Surrogate-model predictions

When trigonal CaZn2As2(10-11) on top of cubic CoAl2O4(100) is calculated with estimated r2SCAN+rVV10, the work of separation per unit area is 1.44 J/m^2.
We ran estimated r2SCAN+rVV10 on half-Heusler NdPdBi(100) on top of trirutile MgSb2O6(100) and found that its work of separation per unit area is 2.2 J/m^2.
When anti-ThCr2Si2-type La2BiO2(101) on top of hexagonal CaAgAs(10-10) is calculated with estimated r2SCAN+rVV10 (remark: this method failed a lab check: work of separation), the work of separation per unit area is 1.26 J/m^2.
When orthorhombic Ag3Sn(001) on top of α-Bi2Ti4O11(100) is calculated with estimated r2SCAN+rVV10 (remark: this method failed a lab check: work of separation), the work of separation per unit area is 0.31 J/m^2.
We ran estimated r2SCAN+rVV10 on B2 ThTe(110) on top of tetragonal SnO2(100) (remark: this method failed a lab check: work of separation) and found that its work of separation per unit area is 3.2 J/m^2.
We ran estimated r2SCAN+rVV10 on Pm-3m TmMg(100) on Fm-3m BaSe(100) (remark: this method failed a lab check: work of separation) and found that its work of separation per unit area is 0.88 J/m^2.
We ran estimated r2SCAN+rVV10 on α-W(100) on top of L12 TmIn3(110) and found that its work of separation per unit area is 3.34 J/m^2.
When C49 ZrSi2(010) on top of λ-LaBO3(101) is calculated with estimated r2SCAN+rVV10 (remark: this method failed a lab check: work of separation), the work of separation per unit area is 1.43 J/m^2.
When Fm-3m NdS(100) on Pnma Ru2Si(001) is calculated with estimated r2SCAN+rVV10, the work of separation per unit area is 2.41 J/m^2.
We ran estimated r2SCAN+rVV10 on Pm-3m LaZn(110) on Pnma Ca2GeO4(010) (remark: this method failed a lab check: work of separation) and found that its work of separation per unit area is 1.31 J/m^2.
We ran estimated r2SCAN+rVV10 on I4/mcm RbN3(001) on P63cm YInO3(10-10) and found that its work of separation per unit area is 0.68 J/m^2.
When rhombohedral B13C2(0001) on top of hexagonal Ta4AlC3(0001) is calculated with estimated r2SCAN+rVV10, the work of separation per unit area is 5.26 J/m^2.